Estimated by a model fitted to DFT

* cubic CoSi2(111) deposited on orthorhombic Sc2Se3(001): ML-r2SCAN+rVV10 (remark: this method failed a lab check: work of separation) work of interfacial separation 0.85 J/m^2
* I4/mmm TiAl3(001) on C2/m Sc2Si2O7(110): ML-r2SCAN+rVV10 (remark: this method failed a lab check: work of separation) work of interfacial separation 1.28 J/m^2
* cubic ScPd3(110) deposited on monoclinic Cu2GeSe3(010): ML-r2SCAN+rVV10 (remark: this method failed a lab check: work of separation) work of interfacial separation 2.3 J/m^2
* trigonal TiSe2(0001) deposited on cubic TiC(100): ML-r2SCAN+rVV10 work of interfacial separation 0.68 J/m^2